Machine-learning estimates, not calculations

C2/m NbSb2(10-1) on P4/mmm FeNi(100)
functional: estimated r2SCAN+rVV10
interfacial work of separation: 2.39 J m-2

R-3m PdCoO2(0001) on P41212 SiO2(100)
functional: estimated r2SCAN+rVV10
remark: this method failed a lab check: work of separation
interfacial work of separation: 2.84 J m-2

Fd-3m ScNi2(111) on Fm-3m ThN(111)
functional: estimated r2SCAN+rVV10
interfacial work of separation: 3.83 J m-2

rhombohedral Ba2PCl(0001) covered by trigonal ZrTe2(0001)
functional: estimated r2SCAN+rVV10
remark: this method failed a lab check: work of separation
interfacial work of separation: 0.23 J m-2

cubic LaRu2(110) covered by cubic ZrB12(110)
functional: estimated r2SCAN+rVV10
interfacial work of separation: 4.86 J m-2

cubic ScPtSb(100) covered by hexagonal TiB2(10-12)
functional: estimated r2SCAN+rVV10
remark: this method failed a lab check: work of separation
interfacial work of separation: 3.02 J m-2

hexagonal WS2(0001) covered by cubic ScN(100)
functional: estimated r2SCAN+rVV10
interfacial work of separation: 0.47 J m-2

rock-salt ThP(100) covered by fcc Al(100)
functional: estimated r2SCAN+rVV10
interfacial work of separation: 1.37 J m-2

cubic BP(110) covered by cubic GaAs(110)
functional: estimated r2SCAN+rVV10
interfacial work of separation: 1.53 J m-2

WC-type MoP(10-10) covered by hexagonal NiSb(10-10)
functional: estimated r2SCAN+rVV10
interfacial work of separation: 1.16 J m-2

Pnma Ni2Si(100) on I-42d SiO2(110)
functional: estimated r2SCAN+rVV10
remark: this method failed a lab check: work of separation
interfacial work of separation: 1.75 J m-2

monoclinic MnPS3(001) covered by hexagonal TiB2(0001)
functional: estimated r2SCAN+rVV10
remark: this method failed a lab check: work of separation
interfacial work of separation: 3.37 J m-2